Surrogate-model predictions

Ta(110) (Im-3m) on top of Zr3O(10-11) (R-3c) by ML-predicted r²SCAN+rVV10 → interface separation energy 3.47 J m-2
P4/nmm ZrS(001) on Fm-3m SrS(100) by ML-predicted r²SCAN+rVV10 (remark: this method failed a lab check: work of separation) → interface separation energy 0.39 J m-2
Ti5Te4(110) (I4/m) on top of KErS2(10-14) (R-3m) by ML-predicted r²SCAN+rVV10 (remark: this method failed a lab check: work of separation) → interface separation energy 0.49 J m-2
Pd(100) (Fm-3m) on top of La10Si8O3(10-10) (P6/mmm) by ML-predicted r²SCAN+rVV10 → interface separation energy 3.85 J m-2
LiI(100) (Fm-3m) on top of SrNiF6(11-20) (R-3m) by ML-predicted r²SCAN+rVV10 → interface separation energy 0.73 J m-2
R3m ZrCl2(0001) on 4H SiC(0001)B by ML-predicted r²SCAN+rVV10 → interface separation energy 0.33 J m-2
Ti2AlN(0001) (P63/mmc) on top of TaGe2(0001) (P6222) by ML-predicted r²SCAN+rVV10 → interface separation energy 5.46 J m-2
Nb2Se(100) (C2/m) on top of ThIr5(11-21) (P6/mmm) by ML-predicted r²SCAN+rVV10 → interface separation energy 3.23 J m-2
P-62m Pt2Ge(11-21) on I41/amd TiO2(101) by ML-predicted r²SCAN+rVV10 (remark: this method failed a lab check: work of separation) → interface separation energy 0.88 J m-2
Fd-3m Pd13Te3(111) on Pm-3m VRh3(111) by ML-predicted r²SCAN+rVV10 → interface separation energy 3.42 J m-2
PtO2(010) (Pnnm) on top of Pb2O3(100) (P21/c) by ML-predicted r²SCAN+rVV10 → interface separation energy 1.39 J m-2
Gd2BiO2(103) (I4/mmm) on top of LaZn(110) (Pm-3m) by ML-predicted r²SCAN+rVV10 → interface separation energy 1.67 J m-2
ScS(100) (Fm-3m) on top of LiH(100) (Fm-3m) by ML-predicted r²SCAN+rVV10 (remark: this method failed a lab check: work of separation) → interface separation energy 0.28 J m-2
Nb(110) (Im-3m) on top of ThS2(001) (Pnma) by ML-predicted r²SCAN+rVV10 (remark: this method failed a lab check: work of separation) → interface separation energy 2.48 J m-2
I4/mmm Pr2O2Te(103) on Fm-3m RbF(100) by ML-predicted r²SCAN+rVV10 → interface separation energy 0.47 J m-2
Ta2N(11-2-1) (P-31m) on top of NdGaO3(110) (Pnma) by ML-predicted r²SCAN+rVV10 (remark: this method failed a lab check: work of separation) → interface separation energy 2.43 J m-2
Pnma Ba3GeO(010) on Fm-3m LiBr(100) by ML-predicted r²SCAN+rVV10 → interface separation energy 0.64 J m-2
CsAu(100) (Pm-3m) on top of ZnGa2Te4(100) (I-4) by ML-predicted r²SCAN+rVV10 → interface separation energy 1 J m-2
Pr2O2Se(0001) (P-3m1) on top of Rb2PbCl6(111) (Fm-3m) by ML-predicted r²SCAN+rVV10 → interface separation energy 1.34 J m-2
RuAl(100) (Pm-3m) on top of NbTe4(111) (P4/mcc) by ML-predicted r²SCAN+rVV10 → interface separation energy 3.76 J m-2
TaO2(101) (P42/mnm) on top of Cu2SnTe3(121) (Imm2) by ML-predicted r²SCAN+rVV10 → interface separation energy 1.36 J m-2
PtSe2(0001) (P-3m1) on top of LaSeF(0001) (P63/mmc) by ML-predicted r²SCAN+rVV10 (remark: this method failed a lab check: work of separation) → interface separation energy 0.23 J m-2
SrSn(010) (Cmcm) on top of Nb3Sn(110) (Pm-3n) by ML-predicted r²SCAN+rVV10 → interface separation energy 1.63 J m-2
Re(0001) (P63/mmc) on top of Pt3Si(110) (C2/m) by ML-predicted r²SCAN+rVV10 → interface separation energy 4.67 J m-2